ML-r²SCAN gives LaPdPtSi (space group P3) an interband ε$_{2}$ at 1.25 eV of 24. ML-r²SCAN predicts that monoclinic Hf$_{2}$ZrTaN$_{4}$ (space group P2/m) has an interband ε$_{2}$ at 1.25 eV of 14. ML-r²SCAN predicts that orthorhombic BaCu$_{5}$Mn$_{7}$ (space group Imm2) has an interband ε$_{2}$ at 1.25 eV of 31. ML-r²SCAN predicts that monoclinic Na$_{15}$Y$_{2}$MgIr$_{8}$Ru$_{4}$ (space group P2$_{1}$/c) has an interband ε$_{2}$ at 1.25 eV of 18. ML-r²SCAN predicts that cubic Si$_{4}$Ni$_{2}$O (space group Fd-3m) has an interband ε$_{2}$ at 1.25 eV of 15. ML-r²SCAN predicts that Al2WRu (space group P4/mmm) has an interband ε$_{2}$ at 1.25 eV of 24. ML-r²SCAN gives rhombohedral Ac$_{3}$LaSnP$_{2}$Rh$_{7}$ (space group R-3m) an interband ε$_{2}$ at 1.25 eV of 27. ML-r²SCAN gives orthorhombic Nb$_{2}$Fe$_{3}$Pd$_{7}$Rh (space group Ama2) an interband ε$_{2}$ at 1.25 eV of 40.